Estimates, from a fitted model

Columns: ML-estimated fundamental band gap [electron-volts]; ML-estimated enthalpy of formation ΔH_f [eV per atom]; ML-estimated Debye temperature [K]
TlP2S6F 2.50 -0.54 185
BiSnCs2TeBr7 1.61 -1.17 120
Si0.61Cl0.39 1.72 -0.63 305
Zn0.85Pd0.15O 2.45 -1.61 390
GaV2SiPt2 0.21 -0.60 330
CsSn0.11Ni0.89Br3 2.31 -1.29 140
K6Ta3.63Nb0.37S25 2.02 -0.91 200
Rb0.3Cs0.7GdSe2 2.99 -1.97 194
Mg0.75Ba0.25Zn3S4 (P63mc) 3.71 -1.24 327
Rb3YTe3Pd2Se2 0.91 -1.09 169
Ca0.05Ba0.95GdMn2O5 1.65 -2.80 398
Gd4InSbS9 2.11 -1.71 263
Li2Hf0.97Zr0.03TeO6 4.07 -2.40 523
Rh6In32S20.9Se0.1 (P31m, No. 157) 1.43 -0.57 222
Gd0.1VBi0.9O4 (C2/c) 2.65 -2.08 316
Se4Pb3 0.51 -0.37 147